These calculated values have been blurred a little, so none is exact

When Ge on Si's site next to Ti on Si's site in 4H-SiC (P63mc) is calculated with approximate HSE06, the binding energy Eb (neutral pair from neutral constituents, positive means attraction) is -0.2 eV.
When a nearest-neighbor Cd(Ga)–Sn(Ga) pair in α-gallium nitride is calculated with approximate HSE06, the binding energy Eb (neutral pair from neutral constituents, positive means attraction) is 3.17 eV.
We ran approximate HSE06 on a nearest-neighbor Ge(Si)–Pt(Si) pair in diamond cubic silicon and found that its binding energy Eb (neutral pair from neutral constituents, positive means attraction) is 0.28 eV.
When C on O's site next to N on O's site in HfO2 (Pca21) is calculated with approximate HSE06, the binding energy Eb (C(O)⁻² + N(O)⁻¹ → (C(O)-N(O))⁻³, positive means attraction) is -0.72 eV.